ML-r²SCAN gives O₈Sn₃Zn₂ (P6₃mc, no. 186) an estimated volumetric deformation potential of the energy gap of -4.28 eV.
ML-r²SCAN gives Cu₂F₆Zn (Pnnm, no. 58) an estimated volumetric deformation potential of the energy gap of 1.91 eV.
ML-r2SCAN+U predicts that Ba₃CrMn₂O₉ (I4̄m2, no. 119) has an estimated volumetric deformation potential of the energy gap of 1.23 eV.
ML-r²SCAN gives NaS₂Tl (R3̄m, no. 166) an estimated volumetric deformation potential of the energy gap of -1.08 eV.
ML-r2SCAN+rVV10 predicts that Bi14Te13S8 (R-3) has an estimated volumetric deformation potential of the energy gap of 3.25 eV.
ML-r2SCAN+U+rVV10 predicts that C₁₄H₂₈CoNa₂O₂₀ (P1̄, no. 2) has an estimated volumetric deformation potential of the energy gap of 1.34 eV.
ML-r2SCAN+rVV10 gives Cl₃O₉Y (R3̄, no. 148) an estimated volumetric deformation potential of the energy gap of 0.81 eV.
ML-r2SCAN+rVV10 gives BaGe₃S₆ (R3̄m, no. 166) an estimated volumetric deformation potential of the energy gap of 0.85 eV.
ML-r²SCAN predicts that Na₂O₁₄P₄Pd₃ (Imma, no. 74) has an estimated volumetric deformation potential of the energy gap of 0.22 eV.
ML-r2SCAN+U gives AlFeNi₂O₅ (Pbam, no. 55) an estimated volumetric deformation potential of the energy gap of 1.47 eV.
ML-r²SCAN predicts that GaMg₂N₄Ta (Pmn2₁, no. 31) has an estimated volumetric deformation potential of the energy gap of -4.26 eV.
ML-r²SCAN gives NaY(SO₄)₂ (sodium yttrium sulfate) (C2/m, no. 12) an estimated volumetric deformation potential of the energy gap of -0.82 eV.
ML-r²SCAN predicts that Lu₄O₁₅PbS₃ (P1̄, no. 2) has an estimated volumetric deformation potential of the energy gap of -2.80 eV.
ML-r²SCAN predicts that CuF₈SrZn₂ (Cmmm, no. 65) has an estimated volumetric deformation potential of the energy gap of 1.19 eV.
ML-r²SCAN predicts that Al₄As₄BeTe (Imm2, no. 44) has an estimated volumetric deformation potential of the energy gap of 2.08 eV.